{"compound": "Ge1 O13 Sc2 Ti4", "space_group": "No. 2", "method": "ML-DFT-r2SCAN", "static dielectric constant": 36.0}
{"compound": "Al₀.₆₈₇₅In₀.₃₁₂₅P/Ga₀.₃₁₂₅In₀.₆₈₇₅P heterostructure (substrate: InP(001))", "method": "ML-HSE06+SOC", "remark": "this method failed a lab check", "electron barrier from the first layer into the second [eV]": -0.14}
{"compound": "Al2 O12 Si3 Sr3", "space_group": "No. 230", "system": "Al_Sr defect, growth conditions giving the lowest defect formation energy", "method": "ML-r²SCAN with HSE06 band edges", "remark": "further charges may be stable", "formation energy with Fermi level in mid gap [eV]": 1.43}
{"compound": "As1 Hf1", "space_group": "No. 225", "method": "ML-r²SCAN+rVV10", "formation energy [eV/atom]": -1.02}
{"compound": "a-Si₀.₈₂Ge₀.₁₁As₀.₀₇", "method": "ML-r²SCAN+D3", "remark": "a learned potential made the glass", "predicted gap without tail states [eV]": 1.73}
{"compound": "Cu1 Ga1 Pt2 Sr1", "space_group": "No. 119", "method": "ML-DFT-r2SCAN", "formation energy [eV/atom]": -0.70}
{"compound": "Nb₄AlC₃ (0001) on CuInS₂ (103)", "method": "ML-r²SCAN+rVV10 with HSE06 band edges", "remark": "this method failed a lab check", "electron barrier [eV]": 0.26}
{"compound": "CaTi₀.₇₅Sn₀.₂₅O₃/CaZrO₃ heterostructure (substrate: SrTiO₃(001))", "method": "an ML model of a dielectric-dependent hybrid+SOC", "remark": "this method failed a lab check", "electron barrier from the first layer into the second [eV]": 1.83}
{"compound": "crystalline FeN on amorphous Al2O3 with 7 O/nm² between them", "method": "ML-DFT-r2SCAN", "remark": "a learned potential made the glass", "unrelaxed work of separation [J/m²]": 2.34}
{"compound": "amorphous Zr38Al27Hf22La13 oxide", "method": "ML-r²SCAN+rVV10", "remark": "a learned potential made the glass", "density [g/cm³]": 6.04}
{"compound": "InAs/In0.8125Al0.1875As0.875Sb0.125 on GaSb(001)", "method": "ML-HSE06+SOC", "remark": "this method failed a lab check", "hole barrier from the first layer into the second [eV]": -0.05}
{"compound": "NiTi–a-HfSiO₄ interface, with 2 O/nm² at the interface", "method": "ML-DFT-r2SCAN", "remark": "a learned potential made the glass; this method failed a lab check", "effective work function [eV]": 4.13}
{"compound": "amorphous Al67Ti14La10Hf9 oxide", "method": "ML-r²SCAN+rVV10", "remark": "a learned potential made the glass", "Young's modulus [GPa]": 138}
{"compound": "amorphous B62Hf38 oxynitride with 13% N", "method": "ML-DFT-r2SCAN", "remark": "a learned potential made the glass", "static dielectric constant": 9.6}
{"compound": "Be3 O12 Sc2 Si3", "space_group": "No. 31", "method": "ML-DFT-r2SCAN", "electronic permittivity by r2SCAN": 3.18}
{"compound": "SrZn6Si2", "space_group": "P4/mmm", "method": "ML-DFT-r2SCAN", "shear modulus [GPa]": 37.5}
{"compound": "Na1 Nb1 O2", "space_group": "No. 4", "system": "Hᵢ defect", "method": "ML-r²SCAN with HSE06 band edges", "remark": "further charges may be stable", "transition level above valence band (+1/0) [eV]": 1.06}
{"compound": "Be6 Ga13 Pd9 Pr3 Zn3", "space_group": "No. 1", "system": "(101̄) facet", "method": "ML-DFT-r2SCAN", "work function [eV]": 4.06}
{"compound": "Ag1 S1 Se2 Sr1 Y1", "space_group": "No. 63", "system": "(010) facet", "method": "ML-DFT-r2SCAN", "ionization potential [eV]": 3.49}
{"compound": "monolayer BiOCl on Bi(0001)", "method": "ML-r²SCAN+rVV10", "unrelaxed work of separation [J/m²]": 0.26}
{"compound": "Immm Na2PtO2(001) on C2/c BiVO4(110)", "method": "ML-r²SCAN+rVV10 with HSE06 band edges", "valence offset (film less substrate) [eV]": 1.83}
{"compound": "SrCaSi (001)/Mg₂Ge (111) junction", "method": "ML-r²SCAN+rVV10 with HSE06 band edges", "valence offset (film less substrate) [eV]": 0.08}
{"compound": "Cd4 S5 Zn1", "space_group": "No. 160", "system": "Ru_Zn defect", "method": "ML-r²SCAN with HSE06 band edges", "remark": "further charges may be stable", "transition level above valence band (+1/0) [eV]": 0.90}
{"compound": "Al1 N1", "space_group": "No. 186", "system": "Si_Al defect", "method": "an ML model of the study of a defect (r²SCAN, against HSE06's band edges)", "remark": "further charges may be stable", "defect's formation energy in mid-gap, under the growth that favours it [eV]": -0.48}